| Crystal | Space group | Case | Theory | Remark | Result |
|---|---|---|---|---|---|
| monoclinic beryllium titanate (BeTiO3) | C2/m, No. 12 | - | ML-DFT (r2SCAN) | - | modulus of rigidity 86 GPa |
| ZnTe0.4375S0.5625/gallium antimonide grown on InP(001) | - | - | ML-HSE06+SOC | this method failed a lab check | barrier height for electrons going from ZnS0.5625Te0.4375 to GaSb 0.0 eV |
| orthorhombic Na3ScSi2O7 | Pnma, No. 62 | silicon on the scandium site | ML-r2SCAN with HSE06 band edges | further charges may be stable | acceptor level (−1/0) above Ev 5.4 eV |
| orthorhombic cobalt disulphide (CoS2) | Cmcm, No. 63 | - | ML-DFT (r2SCAN) | - | incompressibility 109 GPa |
| orthorhombic Ge4Se5 | Pna21, No. 33 | (100)-oriented surface | ML-r2SCAN+D4 | - | ionization energy 5.2 eV |
| rhombohedral PtCoO2 (01-12) contact on cubic calcium oxide (100) | - | - | ML-r2SCAN+rVV10 with HSE06 band edges | this method failed a lab check | Schottky barrier height for electrons 3.6 eV |
| tungsten trioxide (010)–nickel monoaluminide (110) interface | - | - | ML-r2SCAN+rVV10 with HSE06 band edges | - | Schottky barrier height for electrons -0.1 eV |
| monolayer WSSe (S side down) in contact with ruthenium (10-10) | - | - | ML-r2SCAN+rVV10 | - | unrelaxed W_sep 1.5 J/m2 |
| cubic Sr2MgGa | Fm-3m, No. 225 | (100)-oriented surface | ML-RPBE | - | Ead of H using RPBE -0.4 eV |
| amorphous P54Zn20La17Al9 oxide | - | - | ML-r2SCAN+rVV10 | a learned potential made the glass | ρ 3.7 g cm⁻³ |
| trigonal Ca35ZnO36 | P3m1, No. 156 | - | ML-r2SCAN0 | without LO-TO splitting | highest Γ-point phonon frequency 563 1/cm |
| triclinic SrCr2BAsS7 | P-1, No. 2 | (010)-oriented surface, from the bulk band edges | ML-r2SCAN+rVV10 | - | ionization energy 5.4 eV |
| monoclinic LiCrV2O7 | C2, No. 5 | (20-1)-oriented surface | ML-r2SCAN+U | - | ionization energy 6.8 eV |
| monoclinic La24Zn4Ga6Ru5Au6 | Pm, No. 6 | (201)-oriented surface | ML-DFT (r2SCAN) | - | specific surface energy 0.9 J/m2 |
| Nd3Ag4Zn4 | Immm | (011) surface | ML-RPBE | - | Ead of N using RPBE -0.8 eV |
| tetragonal La6Sc4Ga5BO24 | I-4c2, No. 120 | - | ML-hybrid DFT (HSE06) | - | formation enthalpy -3.1 eV per atom |
| monoclinic Cu2MnSnTe2S2 | C2, No. 5 | - | ML-DFT (r2SCAN) | - | CBM effective mass 0.17 m₀ |
| rhombohedral K2AgSn | R3m, No. 160 | (11-20)-oriented surface | ML-RPBE | - | CO adsorption energy (RPBE) -0.2 eV |
| hexagonal Ca6Y7Se8S8 | P-62m, No. 189 | (11-21)-oriented surface | ML-RPBE | - | OH adsorption energy (RPBE) -1.7 eV |
| cubic ZrTaRu2 | Fm-3m, No. 225 | (110)-oriented surface | ML-DFT (r2SCAN) | - | WF 4.3 eV |
| orthorhombic Pd3PtInSc | Pmn21, No. 31 | (120)-oriented surface | ML-RPBE | - | Ead of N using RPBE 0.4 eV |
| tetragonal Mn5PdPt4 | P4/m, No. 83 | - | ML-DFT (r2SCAN) | - | formation enthalpy -0.7 eV per atom |
| trigonal Y2ZrN3 | P-3m1, No. 164 | - | ML-DFT (r2SCAN) | - | ρ(300 K) 19 μΩ-cm |
| CdZnSe2 | I-42d | - | ML-DFT (r2SCAN) | - | isotope-pure κph at room temperature, averaged over directions (BTE, r2SCAN) 6 W m⁻¹ K⁻¹ |